- HfSO4 (space group Cmcm), (114) surface: ML-r²SCAN+U+rVV10 ionisation energy 7.06 eV
- ScAs/H-terminated diamond(100): ML-DFT-r2SCAN interface energy 1.66 J/m2